Machine-learning estimates, not calculations

- Ba₃SnO(111) with a TmAu(111) overlayer: ML-predicted r²SCAN+rVV10 interface separation energy 1.7 J m⁻²
- hexagonal lanthanum(0001) with a Ta₄AlC₃(0001) overlayer: ML-predicted r²SCAN+rVV10 interface separation energy 3.01 J m⁻²
- niobium gallium carbide (0001) with a nickel monoboride (010) overlayer: ML-predicted r²SCAN+rVV10 interface separation energy 4.48 J m⁻²
- Bi₂GeO₅(100) with a CaGeN₂(001) overlayer: ML-predicted r²SCAN+rVV10 interface separation energy 2.84 J m⁻²
- I4/mmm In(110) on P6/mmm YbSi2(11-20): ML-predicted r²SCAN+rVV10 interface separation energy 1.09 J m⁻²
- Pm-3m SrTl(100) on P-43m Cu3TaSe4(100): ML-predicted r²SCAN+rVV10 (remark: this method failed a lab check: work of separation) interface separation energy 1.62 J m⁻²
- zirconium silicon selenide (001) with a tantalum monoboride (010) overlayer: ML-predicted r²SCAN+rVV10 interface separation energy 2.34 J m⁻²
- Ibam Ti6Ge5(011) on R-3m RbTbS2(10-14): ML-predicted r²SCAN+rVV10 (remark: this method failed a lab check: work of separation) interface separation energy 1.31 J m⁻²
- antimony(0001) with a manganese arsenide (101̄0) overlayer: ML-predicted r²SCAN+rVV10 interface separation energy 0.59 J m⁻²
- ruthenium(101̄0) with a cobalt monoboride (210) overlayer: ML-predicted r²SCAN+rVV10 interface separation energy 4.66 J m⁻²
- Cd₂GeAs₄(001) with a strontium hydride (100) overlayer: ML-predicted r²SCAN+rVV10 interface separation energy 0.82 J m⁻²
- RbHoS₂(112̄0) with a tin(110) overlayer: ML-predicted r²SCAN+rVV10 (remark: this method failed a lab check: work of separation) interface separation energy 0.66 J m⁻²
- BaAu₂O₄(112) with a SrSn(111) overlayer: ML-predicted r²SCAN+rVV10 (remark: this method failed a lab check: work of separation) interface separation energy 3.37 J m⁻²
- P-3m1 TiSe2(0001) on R-3 CaSnF6(01-12): ML-predicted r²SCAN+rVV10 (remark: this method failed a lab check: work of separation) interface separation energy 0.12 J m⁻²
- SrNbO₃(100) with a lithium(110) overlayer: ML-predicted r²SCAN+rVV10 interface separation energy 1.12 J m⁻²
- Cmcm TiSi2(010) on C2/m In2Ge2O7(111): ML-predicted r²SCAN+rVV10 (remark: this method failed a lab check: work of separation) interface separation energy 2.45 J m⁻²
- Imma Ca3GeO(110) on Fm-3m CeO2(111): ML-predicted r²SCAN+rVV10 interface separation energy 1.83 J m⁻²
- P6/mmm YGa2(10-11) on R-3m Cs2O(0001): ML-predicted r²SCAN+rVV10 (remark: this method failed a lab check: work of separation) interface separation energy 0.47 J m⁻²
- osmium(0001) with a lanthanum tristannide (100) overlayer: ML-predicted r²SCAN+rVV10 interface separation energy 3.15 J m⁻²
- nickel ditelluride (0001) with a lanthanum dihydride (111) overlayer: ML-predicted r²SCAN+rVV10 interface separation energy 1.97 J m⁻²
- diyttrium carbide (0001) with a dysprosium(101̄0) overlayer: ML-predicted r²SCAN+rVV10 interface separation energy 1.72 J m⁻²
- Pnma TiSi(110) on Fm-3m Au(111): ML-predicted r²SCAN+rVV10 interface separation energy 2.57 J m⁻²
- dicalcium silicate (100) with a manganese antimonide (101̄0) overlayer: ML-predicted r²SCAN+rVV10 (remark: this method failed a lab check: work of separation) interface separation energy 0.46 J m⁻²
- Fm-3m NiSi2(110) on R-3 CaSnF6(01-12): ML-predicted r²SCAN+rVV10 (remark: this method failed a lab check: work of separation) interface separation energy 0.4 J m⁻²
- magnesium germanide (111) with a ZrGeTe₄(010) overlayer: ML-predicted r²SCAN+rVV10 interface separation energy 0.38 J m⁻²
- gallium germanium telluride (0001) with a Ta₃AlC₂(0001) overlayer: ML-predicted r²SCAN+rVV10 (remark: this method failed a lab check: work of separation) interface separation energy 1.26 J m⁻²
- gold(100) with a dimolybdenum carbide (101) overlayer: ML-predicted r²SCAN+rVV10 interface separation energy 3.17 J m⁻²
- ruthenium diarsenide (010) with a bismuth indate (010) overlayer: ML-predicted r²SCAN+rVV10 interface separation energy 1.05 J m⁻²
- lead(111) on top of β-silicon nitride-type silicon nitride (101̄0): ML-predicted r²SCAN+rVV10 (remark: this method failed its lab check) work of interfacial separation per unit area 0.7 J m⁻²
- bismuth trifluoride (010) with a cubic tantalum nitride (100) overlayer: ML-predicted r²SCAN+rVV10 (remark: this method failed a lab check: work of separation) interface separation energy 1.8 J m⁻²
- P63/mmc RhTe(10-11) on F-43m GaAs(111)B: ML-predicted r²SCAN+rVV10 (remark: this method failed a lab check: work of separation) interface separation energy 1.4 J m⁻²
- magnesium iodide (011̄1) with a molybdenum disilicide (001) overlayer: ML-predicted r²SCAN+rVV10 (remark: this method failed a lab check: work of separation) interface separation energy 0.47 J m⁻²